Surrogate-model predictions

| compound | space group | case | theory | remark | result |
|---|---|---|---|---|---|
| HfZrO4 | Pc | Ag on Zr's site next to a vacancy of Zr, an ordered alloy | ML-HSE06 | shallow levels aren't counted | (−3/−4) level relative to the valence band maximum 2.23 eV |
| α-quartz SiO2 | - | Fe(i)–K(i) center | ML-HSE06 | shallow levels aren't counted | (+2/+1) level relative to the valence band maximum 3.15 eV |
| alpha-Al2O3 | - | Ca(Al)–O(i) center | estimated HSE06 | shallow levels aren't counted | (+2/+1) level relative to the valence band maximum 0.36 eV |
| HfO2 | Pca21 | Se on O's site next to W on Hf's site | ML-predicted HSE06 | shallow levels aren't counted | (+2/+1) level relative to the valence band maximum 3.09 eV |